Estimated by a model fitted to DFT

monoclinic HfO2, Zr_Hf-Fe_i complex by surrogate HSE06 → pair binding energy at total charge -1 0.23 eV